Approximate values from a learned model for materials that may not exist (not calculations):

Ga₂BiAg₃Se₆ in I-4, tetragonal, vacant selenium site | ML-DD-RSH-CAM (remark: further charges may be stable) | (-/0) CTL above the VBM 1.16 eV
Ca₃As₂P in P-62m, hexagonal, germanium replacing phosphorus | ML-r²SCAN with HSE06 band edges (remark: further charges may be stable) | (-/0) CTL above the VBM 0.29 eV
Hg₃S₂Cl₂ (100) (I2₁3) on a CuGaSe₂ (110) (I-42d) substrate | ML-r²SCAN+rVV10 with HSE06 band edges | valence band offset (Hg₃S₂Cl₂ relative to CuGaSe₂) -1.84 eV
RuAl (110) deposited on LaGaO₃ (120) | ML-r²SCAN+rVV10 (remark: this method failed a lab check) | work of separation W_sep 1.60 J/m^2
B₂₀H₁₆CoN₆O₁₀ in P-1, triclinic | ML-r²SCAN+rVV10 | electron band mass 23.3 mₑ
AlZnBaSi₂S₇ in P-1, triclinic | ML-DD-r²SCANH with spin-orbit coupling | estimated bandgap 3.98 eV
crystalline ReSiN2 on amorphous Al2O3 | ML-r2SCAN (remark: a learned potential made the glass; this method failed a lab check) | effective metal work function 4.45 eV
ErNaCs₂Cl₆ in Fm-3m, cubic, oxygen replacing chlorine | ML-r²SCAN+rVV10 with HSE06 band edges (remark: further charges may be stable; 4f levels left out) | (0/+) CTL above the VBM 1.70 eV
amorphous Ta₂O₅-SiO₂-MgO (33.3 mol% SiO₂ and 21.7 mol% MgO, balance Ta₂O₅) | ML-r²SCAN+rVV10 (remark: a learned potential made the glass) | mass density ρm 6.06 g/cm³
ScMg₂CaSb₂ in R3, rhombohedral | ML-r²SCAN+rVV10 | unscreened plasma frequency 2.43 eV
SnGa₄Ni₃ (001) in I4/mmm, tetragonal | ML-BEEF-vdW, on RPBE's structures | energy of adsorption Ead of hydrogen at the BEEF-vdW level 0.27 eV
amorphous Ge18Sb3Te71Se8 | ML-r²SCAN+D3 (remark: a learned potential made the glass) | estimated bandgap without tail states 0.98 eV